A fitted model's guesses

With ML-HSE06 with spin–orbit coupling, we obtain for the junction between InxGa1−xAs (x = 0.1875) and AlxGa1−xAs (x = 0.375), (001) orientation, at the in-plane lattice constant of InAs0.5P0.5 (remark: this method failed a lab check) a conduction band step from the first layer to the second layer of 0.46 eV.

Calculations on the junction between AlAs1−xPx (x = 0.4375) and GaP1−xSbx (x = 0.8125), (001) orientation, at the in-plane lattice constant of GaAs with ML-HSE06 with spin–orbit coupling (remark: this method failed a lab check) yield a conduction band step from the first layer to the second layer of 0.32 eV.

Calculations on In0.5Ga0.5As/GaP0.5Sb0.5 on InP(110) with ML-HSE06 with spin–orbit coupling (remark: this method failed a lab check) yield a conduction band step from the first layer to the second layer of 0.58 eV.

With ML-HSE06 with spin–orbit coupling, we obtain for the junction between In0.1875Al0.125Ga0.6875As and In0.125Al0.6875Ga0.1875P, (001) orientation, at the in-plane lattice constant of GaP (remark: this method failed a lab check) a conduction band step from the first layer to the second layer of -0.19 eV.

Calculations on Al0.5625Ga0.4375P/Si0.78125Ge0.21875 on Ge(001) with ML-HSE06 with spin–orbit coupling (remark: this method failed a lab check) yield a conduction band step from the first layer to the second layer of -0.31 eV.

With ML-HSE06 with spin–orbit coupling, we obtain for the junction between ZnxCd1−xSe (x = 0.9375) and Si0.6875Ge0.1875Sn0.125, (001) orientation, at the in-plane lattice constant of InP (remark: this method failed a lab check) a conduction band step from the first layer to the second layer of -0.30 eV.

Calculations on the junction between Hg0.125Zn0.875S0.6875Te0.3125 and Al0.0625Ga0.9375As0.4375Sb0.5625, (110) orientation, at the in-plane lattice constant of InP with ML-HSE06 with spin–orbit coupling (remark: this method failed a lab check) yield a conduction band step from the first layer to the second layer of 0.30 eV.

Calculations on the junction between Si1−xSnx (x = 0.09375) and Si1−xGex (x = 0.6875), (001) orientation, at the in-plane lattice constant of Si0.25Ge0.75 with ML-HSE06 with spin–orbit coupling (remark: this method failed a lab check) yield a conduction band step from the first layer to the second layer of 0.42 eV.

With ML-HSE06 with spin–orbit coupling, we obtain for Al0.0625Ga0.9375P0.1875Sb0.8125/In0.125Al0.875As0.125Sb0.875 on GaSb(001) (remark: this method failed a lab check) a conduction band step from the first layer to the second layer of 0.56 eV.

Calculations on the junction between InAs1−xPx (x = 0.25) and AlxGa1−xSb (x = 0.6875), (001) orientation, at the in-plane lattice constant of Al0.5625Ga0.4375Sb with ML-HSE06 with spin–orbit coupling (remark: this method failed a lab check) yield a conduction band step from the first layer to the second layer of 1.31 eV.

Calculations on the junction between Al0.9375Ga0.0625As0.3125Sb0.6875 and InxGa1−xAs (x = 0.5), (001) orientation, at the in-plane lattice constant of ZnTe with ML-HSE06 with spin–orbit coupling (remark: this method failed a lab check) yield a conduction band step from the first layer to the second layer of -1.08 eV.

Calculations on In0.5Ga0.5As/In0.4375Al0.125Ga0.4375P on Ge(110) with ML-HSE06 with spin–orbit coupling (remark: this method failed a lab check) yield a conduction band step from the first layer to the second layer of 0.57 eV.

Calculations on the junction between InxGa1−xAs (x = 0.125) and AlAs1−xSbx (x = 0.1875), (001) orientation, at the in-plane lattice constant of GaAs with ML-HSE06 with spin–orbit coupling (remark: this method failed a lab check) yield a conduction band step from the first layer to the second layer of 0.18 eV.

With ML-HSE06 with spin–orbit coupling, we obtain for In0.1875Al0.3125Ga0.5P/GaAs on In0.375Ga0.625As(001) (remark: this method failed a lab check) a conduction band step from the first layer to the second layer of -0.22 eV.

With ML-HSE06 with spin–orbit coupling, we obtain for the junction between InxGa1−xAs (x = 0.0625) and AlAs1−xPx (x = 0.6875), (001) orientation, at the in-plane lattice constant of GaAs (remark: this method failed a lab check) a conduction band step from the first layer to the second layer of -0.13 eV.

With ML-HSE06 with spin–orbit coupling, we obtain for the junction between GaAs and In0.125Al0.75Ga0.125As0.625P0.375, (001) orientation, at the in-plane lattice constant of InP (remark: this method failed a lab check) a conduction band step from the first layer to the second layer of 0.35 eV.

With ML-HSE06 with spin–orbit coupling, we obtain for the junction between HgxCd1−xSe (x = 0.5625) and AlSb, (001) orientation, at the in-plane lattice constant of InP (remark: this method failed a lab check) a conduction band step from the first layer to the second layer of 1.43 eV.

Calculations on the junction between Zn0.4375Cd0.125Mg0.4375S0.125Se0.8125Te0.0625 and InxAl1−xP (x = 0.1875), (001) orientation, at the in-plane lattice constant of ZnSe0.25Te0.75 with ML-HSE06 with spin–orbit coupling (remark: this method failed a lab check) yield a conduction band step from the first layer to the second layer of -0.16 eV.

Calculations on AlP0.5625Sb0.4375/GaP on AlAs(001) with ML-HSE06 with spin–orbit coupling (remark: this method failed a lab check) yield a conduction band step from the first layer to the second layer of 0.03 eV.

With ML-HSE06 with spin–orbit coupling, we obtain for the junction between Si1−xGex (x = 0.875) and In0.0625Al0.6875Ga0.25As, (001) orientation, at the in-plane lattice constant of InAs (remark: this method failed a lab check) a conduction band step from the first layer to the second layer of 0.62 eV.

With ML-HSE06 with spin–orbit coupling, we obtain for the junction between In0.375Ga0.625As0.875Sb0.125 and InP1−xSbx (x = 0.3125), (001) orientation, at the in-plane lattice constant of InP (remark: this method failed a lab check) a conduction band step from the first layer to the second layer of 0.21 eV.

Calculations on Al0.9375Ga0.0625As/Ge on Si0.25Ge0.75(001) with ML-HSE06 with spin–orbit coupling (remark: this method failed a lab check) yield a conduction band step from the first layer to the second layer of 0.05 eV.

With ML-HSE06 with spin–orbit coupling, we obtain for Al0.25Ga0.75As0.25Sb0.75/GaSb on AlSb(001) (remark: this method failed a lab check) a conduction band step from the first layer to the second layer of 0.06 eV.

Calculations on the junction between AlSb and In0.0625Al0.4375Ga0.5Sb, (001) orientation, at the in-plane lattice constant of GaSb with ML-HSE06 with spin–orbit coupling (remark: this method failed a lab check) yield a conduction band step from the first layer to the second layer of -0.07 eV.

Calculations on the junction between InxGa1−xAs (x = 0.1875) and MgSe, (001) orientation, at the in-plane lattice constant of CdTe with ML-HSE06 with spin–orbit coupling (remark: this method failed a lab check) yield a conduction band step from the first layer to the second layer of 1.32 eV.

Calculations on the junction between In0.125Al0.0625Ga0.8125Sb and In0.5Al0.5As0.75Sb0.25, (001) orientation, at the in-plane lattice constant of InAs with ML-HSE06 with spin–orbit coupling (remark: this method failed a lab check) yield a conduction band step from the first layer to the second layer of -0.24 eV.

Calculations on GaAs0.375Sb0.625/MgS on GaAs(110) with ML-HSE06 with spin–orbit coupling (remark: this method failed a lab check) yield a conduction band step from the first layer to the second layer of 0.54 eV.

With ML-HSE06 with spin–orbit coupling, we obtain for the junction between In0.25Al0.1875Ga0.5625As and CdTe, (110) orientation, at the in-plane lattice constant of InSb (remark: this method failed a lab check) a conduction band step from the first layer to the second layer of 1.26 eV.

Calculations on the junction between In0.1875Al0.125Ga0.6875N and Mg0.0625Cd0.125Zn0.8125O, (0001) orientation, at the in-plane lattice constant of GaN with ML-HSE06 with spin–orbit coupling (remark: this method failed a lab check) yield a conduction band step from the first layer to the second layer of -0.24 eV.

Calculations on the junction between InAs1−xPx (x = 0.5) and In0.5Al0.5As0.5Sb0.5, (001) orientation, at the in-plane lattice constant of InAs0.6875Sb0.3125 with ML-HSE06 with spin–orbit coupling (remark: this method failed a lab check) yield a conduction band step from the first layer to the second layer of 0.63 eV.

With ML-HSE06 with spin–orbit coupling, we obtain for the junction between MgS1−xSex (x = 0.8125) and GaAs1−xSbx (x = 0.3125), (110) orientation, at the in-plane lattice constant of InP (remark: this method failed a lab check) a conduction band step from the first layer to the second layer of -0.70 eV.

Calculations on the junction between AlxGa1−xAs (x = 0.4375) and In0.0625Al0.625Ga0.3125As, (110) orientation, at the in-plane lattice constant of GaAs with ML-HSE06 with spin–orbit coupling (remark: this method failed a lab check) yield a conduction band step from the first layer to the second layer of -0.09 eV.